Estimates, from a fitted model

# ML-estimated bulk modulus [GPa]; ML-estimated formation enthalpy [eV/atom]; ML-estimated volume per atom [Å³]; ML-estimated Young's modulus E [gigapascals]; ML-estimated thermal conductivity [W m⁻¹ K⁻¹]
TaTiAlC (P6_3/mmc, hexagonal) = 190, -0.68, 13.8, 297, 33
Rh4Fe = 240, -0.05, 13.5, 318, 46
Er0.9Zr0.1 = 47, -0.09, 30, 67, 7.9
Ca11In3C8 = 55, -0.28, 21, 77, 3.7
SmCr2 (I4/mmm, tetragonal) = 80, 0.12, 18.6, 71, 4.5
Fe0.49Mg1.51SiO4 = 140, -3.0, 10.7, 170, 3.5
Ta10IrAl3 = 200, -0.27, 17.3, 252, 12
TaRu4Si12 = 190, -0.42, 13.6, 286, 9
CdSnCl6 = 15, -1.3, 26, 23.1, 1.1
CdN3 = 39, 0.53, 14.7, 41.9, 3.0
VInS2O8 = 27, -1.7, 13.4, 46.2, 2.4
K2CuO4 = 31, -1.0, 16.5, 35.2, 2.2
NbSF9 (R3, rhombohedral) = 10, -2.4, 15.4, 16.2, 0.9
Sr2InAlO5 = 120, -2.9, 14.2, 142, 2.8
Sr3Mn2O7 = 140, -2.6, 12.5, 185, 2.4
Ba0.92Ni4Sb5.2Sn6.8 = 80, -0.32, 23, 110, 17
Na10Ta3MnF27 = 45, -3.3, 12.7, 54, 1.6
CsCuF3 = 30, -2.4, 17.0, 43.5, 1.3
LaNiSn3 = 76, -0.60, 24, 96, 22
Zn2SiH2S5 = 39, -0.76, 19.0, 50.0, 2.2
Ta0.92As0.85Si0.15 = 170, -0.57, 17.5, 232, 5.0
CuAg2F4 = 58, -1.4, 13.2, 39.0, 1.0
V2AsSi = 150, -0.53, 14.4, 217, 19
EuPd0.6Cu2.4B0.32 = 80, -0.29, 16.9, 88, 18
ZrI4 (zirconium tetraiodide) = 11, -1.0, 41, 17.2, 0.75
Au2Se = 51, -0.01, 23, 15.1, 3.0
PtPSe3 (R-3, rhombohedral) = 31, -0.30, 23, 41.5, 3.5
CrRbSe2 = 50, -1.0, 24, 70, 1.8
PrZr12N5 = 140, -1.2, 17.8, 187, 13
Sr2Li2AlV3O12 = 76, -2.8, 12.5, 104, 2.0
SmH2Cl0.9F0.1O2 = 65, -2.4, 12.2, 79, 1.5
Hg0.13Ca0.87Te = 40, -1.6, 32, 55, 1.2